Surrogate-model predictions for real and hypothetical materials (not simulated directly).

* non-crystalline In<sub>20.6</sub>Ge<sub>16.2</sub>O<sub>63.2</sub>: ML-r²SCAN+rVV10 (remark: a learned potential made the glass) density 5.83 g/cm³